Estimates, from a fitted model

# ML-estimated formation enthalpy [eV/atom]; ML-estimated incompressibility [gigapascals]
Mn₂KO₂: -1.77 69
SnLiH₅: 0.03 12.5
Na3GdZn3N4: -0.51 91
Br₃CuRb: -1.14 15.2
Ag₃TeF (Pm3̄m): -0.54 59
Fe₂W₃O₂₁Li₁₈: -2.24 106
S₂O₅: -1.18 9.2
LaO2: -3.27 146
NbAl1.82Cu0.18: -0.42 143
PbI4: -0.32 10.8
PdK₂I₆: -0.83 14.4
RhCoO₃: -1.12 196
Sr(BrO3)2: -0.82 31.9
Ca3GeH2: -0.64 40.6
trisodium phosphate: -2.51 55
Zr3In6Ni5: -0.46 121
MnSr₄Te₆P₂O₁₄: -2.10 52
SeIn₃: -0.29 39.8
yttrium chromate(VI): -2.41 44.1
Nb4.77S1.2Te2.8: -0.64 102
BePI₅: -0.33 9.9
Ga₆Sm: -0.36 68
AgSm₃K₂As₄: -1.13 42.2
Zr₀.₅Mg₀.₅H₁.₅: -0.44 86